Surrogate-model predictions

[ML-HSE06] monoclinic HfO2, Mo_Hf substitution paired with Si on the Hf site: charge-conserving binding energy for Mo_Hf(0) + Si_Hf(0) → Mo_Hf–Si_Hf(0) = 0.1 eV